Calculated results with some random noise added

o-HfO2 [#29], Zr-O pair (Zr_Hf–O_i)
functional: approximate hybrid DFT (HSE06)
remark: the host may rearrange around Zr_Hf–O_i(+2)
(2+/0) thermodynamic transition level above the valence band edge: 0.96 eV

ordered Hf0.5Zr0.5O2 [#7], La-Sr pair (La_Hf–Sr_Hf), an ordered alloy
functional: approximate hybrid DFT (HSE06)
pairing energy (> 0 is attractive) for neutral pair from neutral constituents: 0.04 eV